# Machine-learning estimates for known or invented materials (not first-principles results)

[ML-r²SCAN] Ca2Cu4Ga3Ge in P-4m2: interband part of Im ε(ω) at a photon energy of 3 eV = 5.3
[ML-r²SCAN] tetragonal La₆Zr₃Be₂Re₂₇Mo₂ in P4/mmm, tetragonal: interband part of Im ε(ω) at a photon energy of 3 eV = 21
[ML-r²SCAN] orthorhombic BaLa₇Al₅In₃Cu₃ in Ibam, orthorhombic: interband part of Im ε(ω) at a photon energy of 3 eV = 10
[ML-r²SCAN+rVV10] tetragonal Ca₁₀In₄O₃ in I4/mmm, tetragonal: interband part of Im ε(ω) at a photon energy of 3 eV = 9
[ML-r²SCAN] orthorhombic BaGaPdSi₃ in Fmmm, orthorhombic: interband part of Im ε(ω) at a photon energy of 3 eV = 16
[ML-r²SCAN] Cu3AuMg2 in P-3m1: interband part of Im ε(ω) at a photon energy of 3 eV = 9
[ML-r²SCAN] tetragonal Ti₂NiIr in P4/mmm, tetragonal: interband part of Im ε(ω) at a photon energy of 3 eV = 22
[ML-r²SCAN] orthorhombic Mg₆Au₅In in Immm, orthorhombic: interband part of Im ε(ω) at a photon energy of 3 eV = 3.1
[ML-r²SCAN] tetragonal Ta₂WPd in P4/mmm, tetragonal: interband part of Im ε(ω) at a photon energy of 3 eV = 18
[ML-r²SCAN] CoFeSb in Immm: interband part of Im ε(ω) at a photon energy of 3 eV = 14
[ML-r²SCAN] LaIr6Si4 in P-6m2: interband part of Im ε(ω) at a photon energy of 3 eV = 17
[ML-r²SCAN] rhombohedral Sc₄NiRh₂ in R3̄m, rhombohedral: interband part of Im ε(ω) at a photon energy of 3 eV = 10
[ML-r²SCAN] monoclinic Zr₂Ti₁₂Al₃GaPt₁₆ in Cm, monoclinic: interband part of Im ε(ω) at a photon energy of 3 eV = 15
[ML-r²SCAN] hexagonal YbGeSi in P6₃/mmc, hexagonal: interband part of Im ε(ω) at a photon energy of 3 eV = 14
[ML-r²SCAN] Zn2GeP3 in Imm2: interband part of Im ε(ω) at a photon energy of 3 eV = 8
[ML-r²SCAN] triclinic Ge₂Ir₄O₃ in P1̄, triclinic: interband part of Im ε(ω) at a photon energy of 3 eV = 11
[ML-r²SCAN+rVV10] ZnPtS2 in P-3m1: interband part of Im ε(ω) at a photon energy of 3 eV = 8
[ML-r²SCAN] tetragonal Sc₂PtSi₂ in P4/mbm, tetragonal: interband part of Im ε(ω) at a photon energy of 3 eV = 16
[ML-r²SCAN] orthorhombic Zr₅CaPt₆ in Immm, orthorhombic: interband part of Im ε(ω) at a photon energy of 3 eV = 7.6
[ML-r²SCAN] trigonal HfNiTeCu in P3̄m1, trigonal: interband part of Im ε(ω) at a photon energy of 3 eV = 12
[ML-r²SCAN] monoclinic Mg₃Cu₇Ge₄ in C2/m, monoclinic: interband part of Im ε(ω) at a photon energy of 3 eV = 15
[ML-r²SCAN+rVV10] orthorhombic YMg₂Bi₂ in Cmcm, orthorhombic: interband part of Im ε(ω) at a photon energy of 3 eV = 18
[ML-r²SCAN] tetragonal SrTi₂GaSb in P4/nmm, tetragonal: interband part of Im ε(ω) at a photon energy of 3 eV = 12
[ML-r²SCAN+rVV10] Ba2Au3ZnBi4 in P-4m2: interband part of Im ε(ω) at a photon energy of 3 eV = 14